compound  space group  system  functional  remark  result
Ni4Sb2Sm  P-1, no. 2  -  ML-r2SCAN meta-GGA  -  C33 192 GPa
Ag4PdZn3  P4/mmm  -  ML-r2SCAN meta-GGA  -  root-mean-square Fermi velocity 11 ×10⁵ m/s
Br10Mo4OTi2  P2_13, no. 198  -  ML-r2SCAN + SOC  -  conduction band spin-splitting energy 1 meV
NiPtScZn  F-43m, no. 216  -  ML-r2SCAN meta-GGA  -  mean imaginary part of the interband dielectric function from 800 to 2500 nm 25
Nb6Se5  P3_112, no. 151  -  ML-r2SCAN meta-GGA  -  root-mean-square Fermi velocity 2.2 ×10⁵ m/s
AlCu2Zn2  C2/c, no. 15  -  ML-r2SCAN meta-GGA  -  reflectance at 650 nm 56 %
H6IrNaSr  F-43m, no. 216  at T = 300 K  ML-r2SCAN meta-GGA  -  median speed of heat-carrying phonons 2.1 km s⁻¹
ClH2O2Pr  P2_1/m, no. 11  -  ML-r2SCAN+rVV10 and r2SCAN  -  wavenumber ν̃ of the most intense IR line 791 1/cm
BiGeSc2  P2_1/m, no. 11  -  ML-r2SCAN+rVV10  -  400–700 nm absorption cross section per volume of a sphere in water in the small-particle limit 13 μm²/μm³
Rh(001) on B-ended ZrB2(0001) (aluminium diboride structure)  -  -  ML-r2SCAN+rVV10  this method failed a lab check  work of adhesion Wad (at most 2γ_metal) 6 J/m²
trigonal PtSe2(0001) on monoclinic MgV2O6(001)  -  -  ML-r2SCAN+rVV10  -  interfacial dipole -0.2 eV
Ho2Ni2O5  P-3, no. 147  -  ML-r2SCAN+U  4f moments left out  energy of the lowest non-ferromagnetic order relative to the ferromagnetic state -45 meV per magnetic atom